Properties predicted by machine learning for materials that may not exist (not first-principles results):

ZnBeTe$_{2}$ (P$\bar{4}$m2), tellurium antisite on the zinc site, defect formation energy minimized over growth conditions
functional: ML-r2SCAN+rVV10 with HSE06 band edges
remark: further charges may be stable
E$_{form}$ (E$_{F}$ at midgap): 2.07 eV

Sn$_{3}$Pd$_{4}$CaBa$_{2}$(113) (P$\bar{4}$m2)
functional: ML-r²SCAN
vacuum work function: 3.20 eV